Estimates, from a fitted model

For each compound: ML-estimated band gap [eV]; ML-estimated melting point T_m [K]; ML-estimated formation enthalpy [eV/atom]; ML-estimated thermal conductivity [W/(m K)]
AlO39Y25 is 5.9 2556 -3.92 7.6
Ca2Ge3InKO10 is 4.4 1619 -2.39 2.1
Ga4LaNaS8 is 3.2 1288 -1.26 1.0
ZnIn0.1Ga1.9Se4 is 2.4 1370 -0.79 3.2
Al3CdH4C3SBr is 3.3 826 -0.38 2.7
As0.9Sb1.1Te2Se is 0.46 788 -0.13 0.78
K0.8Li3.2CdI6 is 4.0 663 -1.28 0.42
Si2C0.85O0.15N4 (Aea2) is 5.3 1354 -0.81 13
FeNaNb2O7 (P21) is 2.1 1544 -2.54 2.5
AgCdPS4 is 2.7 998 -0.47 0.9
TiSe0.7S1.3 is 0.42 1362 -1.37 3.7
AgAl0.83Ga0.17Te2 is 2.0 1084 -0.41 0.9
KCa2IO6 is 3.6 1689 -2.04 2.2
InTl0.1Ag1.65Sb5.75S11 is 1.5 819 -0.31 0.68
As4BCs6H21 is 3.3 562 -0.26 0.9
Ag3KLa2S5 (Cmcm) is 2.4 1326 -1.41 0.75
BaBe2P2 is 1.2 1914 -0.85 4.0
Li2Nb4O11 (R-3c) is 3.7 1588 -2.82 3.0
BiOCl0.12Br0.88 is 2.7 880 -1.21 0.9
K2NbLi0.96Cu0.04Se4 is 2.3 978 -1.20 0.8
BaF3Rb is 9.9 1299 -3.64 1.9
Al0.81Co0.19N is 3.1 2183 -1.33 15
Y0.92Al1.08O3 is 7.3 2178 -3.75 8
Ag0.3K0.7InSe2 is 1.8 1027 -0.86 0.69
barium zinc germanate (BaZnGeO4) is 4.9 1695 -2.42 2.5
Tl2Cu2PbS4 is 1.0 809 -0.30 0.69
B3ClO30Tc6Zn5 is 2.9 972 -1.68 2.1
Cd0.4Ca0.6O is 3.8 2075 -2.50 4.7
ordered Al0.75In0.25N (P63mc) is 3.9 2301 -1.21 21
K3Nb2AsSe10.7S0.3 is 1.5 894 -0.79 0.70
Eu2Ca3B6Se15 is 1.7 1140 -1.01 1.5
Ga2La2Rh2Se3Te6 is 0.55 1280 -0.95 1.6